Estimated by a model fitted to DFT

Q: What does estimated r2SCAN+rVV10 give for platinum(001) on top of lead fluoride (110) (fluorite structure) (remark: this method failed a lab check: a work of adhesion's change between two substrates)?
A: The W_sep is 0.7 J m⁻².

Q: What does estimated r2SCAN+rVV10 give for tantalum(110) on top of Al2SiO5(101) (andalusite structure) (remark: this method failed a lab check: a work of adhesion's change between two substrates)?
A: The W_sep is 1.57 J m⁻².